crystal	functional	remark	result
GaAs/InAsP (P content 37.5%) heterostructure on a (001) GaSb substrate	ML-HSE06 with spin–orbit coupling	this method failed a lab check	conduction band offset Ec(InAs0.625P0.375) − Ec(GaAs) -0.01 eV
InGaP (In content 6.25%)/InGaP (In content 37.5%) heterostructure on a (001) GaAs substrate	ML-HSE06 with spin–orbit coupling	this method failed a lab check	conduction band offset Ec(In0.375Ga0.625P) − Ec(In0.0625Ga0.9375P) 0.15 eV
InAlAs (In content 18.75%)/GaAsSb (Sb content 37.5%) heterostructure on a (001) InP substrate	ML-HSE06 with spin–orbit coupling	this method failed a lab check	conduction band offset Ec(GaAs0.625Sb0.375) − Ec(In0.1875Al0.8125As) -0.38 eV
ZnO/AlGaN (Al content 31.25%) heterostructure on a (0001) ZnO substrate	ML-HSE06 with spin–orbit coupling	this method failed a lab check	conduction band offset Ec(Al0.3125Ga0.6875N) − Ec(ZnO) 0.66 eV
SiGe (Ge content 18.75%)/SiGe (Ge content 12.5%) heterostructure on a (001) Si substrate	ML-HSE06 with spin–orbit coupling	this method failed a lab check	conduction band offset Ec(Si0.875Ge0.125) − Ec(Si0.8125Ge0.1875) -0.02 eV
AlAsSb (Sb content 50%)/InAsP (P content 68.75%) heterostructure on a (001) In0.75Al0.25As substrate	ML-HSE06 with spin–orbit coupling	this method failed a lab check	conduction band offset Ec(InAs0.3125P0.6875) − Ec(AlAs0.5Sb0.5) -0.76 eV
GaAsP (P content 18.75%)/ZnSe heterostructure on a (001) InAs0.75Sb0.25 substrate	ML-HSE06 with spin–orbit coupling	this method failed a lab check	conduction band offset Ec(ZnSe) − Ec(GaAs0.8125P0.1875) 0.40 eV
InAs0.625P0.375/Zn0.9375Mg0.0625S0.1875Se0.8125 on InP(001)	ML-HSE06 with spin–orbit coupling	this method failed a lab check	conduction band offset Ec(Zn0.9375Mg0.0625S0.1875Se0.8125) − Ec(InAs0.625P0.375) 0.61 eV
Al0.75Ga0.25As/AlP0.8125Sb0.1875 on GaAs(001)	ML-HSE06 with spin–orbit coupling	this method failed a lab check	conduction band offset Ec(AlP0.8125Sb0.1875) − Ec(Al0.75Ga0.25As) -0.44 eV
In0.5Al0.125Ga0.375As/In0.125Al0.625Ga0.25As0.4375Sb0.5625 heterostructure on a (001) GaAs0.3125Sb0.6875 substrate	ML-HSE06 with spin–orbit coupling	this method failed a lab check	conduction band offset Ec(In0.125Al0.625Ga0.25As0.4375Sb0.5625) − Ec(In0.5Al0.125Ga0.375As) 0.94 eV
InP/InAlSb (In content 25%) heterostructure on a (001) InP substrate	ML-HSE06 with spin–orbit coupling	this method failed a lab check	conduction band offset Ec(In0.25Al0.75Sb) − Ec(InP) 0.54 eV
AlSb/MgSTe (Te content 56.25%) heterostructure on a (001) ZnTe substrate	ML-HSE06 with spin–orbit coupling	this method failed a lab check	conduction band offset Ec(MgS0.4375Te0.5625) − Ec(AlSb) -0.05 eV
In0.3125Ga0.6875As0.125Sb0.875/GaAsSb (Sb content 93.75%) heterostructure on a (001) GaSb substrate	ML-HSE06 with spin–orbit coupling	this method failed a lab check	conduction band offset Ec(GaAs0.0625Sb0.9375) − Ec(In0.3125Ga0.6875As0.125Sb0.875) 0.15 eV
InGaP (In content 31.25%)/In0.1875Al0.8125As0.875Sb0.125 heterostructure on a (001) InP substrate	ML-HSE06 with spin–orbit coupling	this method failed a lab check	conduction band offset Ec(In0.1875Al0.8125As0.875Sb0.125) − Ec(In0.3125Ga0.6875P) 0.33 eV
In0.75Al0.25As0.8125P0.1875/InGaP (In content 50%) heterostructure on a (001) InP substrate	ML-HSE06 with spin–orbit coupling	this method failed a lab check	conduction band offset Ec(In0.5Ga0.5P) − Ec(In0.75Al0.25As0.8125P0.1875) 0.23 eV
GaP/GaAs0.4375P0.5625 on GaAs0.375P0.625(001)	ML-HSE06 with spin–orbit coupling	this method failed a lab check	conduction band offset Ec(GaAs0.4375P0.5625) − Ec(GaP) 0.21 eV
SiGe (Ge content 31.25%)/Si0.0625Ge0.84375Sn0.09375 heterostructure on a (001) Si0.75Ge0.25 substrate	ML-HSE06 with spin–orbit coupling	this method failed a lab check	conduction band offset Ec(Si0.0625Ge0.84375Sn0.09375) − Ec(Si0.6875Ge0.3125) 0.19 eV
AlP/AlGaAs (Al content 43.75%) heterostructure on a (001) GaAs substrate	ML-HSE06 with spin–orbit coupling	this method failed a lab check	conduction band offset Ec(Al0.4375Ga0.5625As) − Ec(AlP) 0.71 eV
AlAs0.5Sb0.5/In0.0625Al0.9375As0.5Sb0.5 on In0.375Al0.625As(001)	ML-HSE06 with spin–orbit coupling	this method failed a lab check	conduction band offset Ec(In0.0625Al0.9375As0.5Sb0.5) − Ec(AlAs0.5Sb0.5) 0.03 eV
InP/In0.9375Al0.0625As0.4375P0.5625 heterostructure on a (110) Ge substrate	ML-HSE06 with spin–orbit coupling	this method failed a lab check	conduction band offset Ec(In0.9375Al0.0625As0.4375P0.5625) − Ec(InP) -0.12 eV
GaAs/Hg0.3125Mg0.6875S0.625Te0.375 on InP(001)	ML-HSE06 with spin–orbit coupling	this method failed a lab check	conduction band offset Ec(Hg0.3125Mg0.6875S0.625Te0.375) − Ec(GaAs) 0.12 eV
HgZnS (Hg content 50%)/In0.4375Ga0.5625As0.9375P0.0625 heterostructure on a (001) InP substrate	ML-HSE06 with spin–orbit coupling	this method failed a lab check	conduction band offset Ec(In0.4375Ga0.5625As0.9375P0.0625) − Ec(Hg0.5Zn0.5S) 0.17 eV
Zn0.625Mg0.375S0.625Se0.375/ZnSeTe (Te content 6.25%) heterostructure on a (110) InAs substrate	ML-HSE06 with spin–orbit coupling	this method failed a lab check	conduction band offset Ec(ZnSe0.9375Te0.0625) − Ec(Zn0.625Mg0.375S0.625Se0.375) -0.20 eV
InGaAs (In content 81.25%)/GaAsSb (Sb content 37.5%) heterostructure on a (001) Al0.5Ga0.5As0.25Sb0.75 substrate	ML-HSE06 with spin–orbit coupling	this method failed a lab check	conduction band offset Ec(GaAs0.625Sb0.375) − Ec(In0.8125Ga0.1875As) 0.39 eV
InAsP (P content 68.75%)/In0.5Al0.5As0.9375P0.0625 heterostructure on a (001) GaSb substrate	ML-HSE06 with spin–orbit coupling	this method failed a lab check	conduction band offset Ec(In0.5Al0.5As0.9375P0.0625) − Ec(InAs0.3125P0.6875) 0.33 eV
Al0.375Ga0.625As/GaP on GaP(110)	ML-HSE06 with spin–orbit coupling	this method failed a lab check	conduction band offset Ec(GaP) − Ec(Al0.375Ga0.625As) 0.33 eV
ZnMgSe (Zn content 75%)/InGaAs (In content 81.25%) heterostructure on a (001) Zn0.5Cd0.5Se substrate	ML-HSE06 with spin–orbit coupling	this method failed a lab check	conduction band offset Ec(In0.8125Ga0.1875As) − Ec(Zn0.75Mg0.25Se) -0.82 eV
GaAsSb (Sb content 81.25%)/InAs heterostructure on a (001) AlSb substrate	ML-HSE06 with spin–orbit coupling	this method failed a lab check	conduction band offset Ec(InAs) − Ec(GaAs0.1875Sb0.8125) -0.59 eV
In0.375Ga0.625As/Al0.75Ga0.25P on AlAs0.125P0.875(110)	ML-HSE06 with spin–orbit coupling	this method failed a lab check	conduction band offset Ec(Al0.75Ga0.25P) − Ec(In0.375Ga0.625As) 0.20 eV
AlSb/CdMgSe (Cd content 25%) heterostructure on a (001) Zn0.25Cd0.75Se substrate	ML-HSE06 with spin–orbit coupling	this method failed a lab check	conduction band offset Ec(Cd0.25Mg0.75Se) − Ec(AlSb) -0.50 eV
InGaAs (In content 87.5%)/In0.75Al0.25As0.375P0.625 heterostructure on a (110) GaAs substrate	ML-HSE06 with spin–orbit coupling	this method failed a lab check	conduction band offset Ec(In0.75Al0.25As0.375P0.625) − Ec(In0.875Ga0.125As) 0.56 eV
HgZnSe (Hg content 31.25%)/Zn0.125Mg0.875S0.0625Se0.9375 heterostructure on a (110) InP substrate	ML-HSE06 with spin–orbit coupling	this method failed a lab check	conduction band offset Ec(Zn0.125Mg0.875S0.0625Se0.9375) − Ec(Hg0.3125Zn0.6875Se) 1.19 eV